Output of a DFT surrogate (not calculations):

formula; space group; functional; static dielectric constant
Sr3P2S8; R-3c; ML-r²SCAN and r²SCAN+rVV10; 9
MnTiO3; R3c; ML-r²SCAN+U, with HSE06's ε∞; 30
Ba4BeCd4Si2Te13; P-1, triclinic; ML-r²SCAN and r²SCAN+rVV10; 13
K2Gd2Mo3WO16; C2/m, monoclinic; ML-hybrid DFT (HSE06); 10
Cu2GaAlTe4; Pmn21, orthorhombic; ML-r²SCAN and r²SCAN+rVV10; 12
Ba2ZnZrS5; Cmc21, orthorhombic; ML-r²SCAN+rVV10; 24
Ga2Ag2Te3Se; P-1; ML-r²SCANh; 11
CaBr2; R-3m; ML-r²SCAN and r²SCAN+rVV10; 5.7
AgC3ON3; Pbca, orthorhombic; ML-DFT (r2SCAN); 5.4
SnAs2O7; P212121, orthorhombic; ML-r²SCAN+U, with HSE06's ε∞; 7
Ba4Si2S5Se3; Cm, monoclinic; ML-r²SCAN and r²SCAN+rVV10; 11
ordered In0.25Sc0.75N; P-43m, cubic; ML-DFT (r2SCAN); 13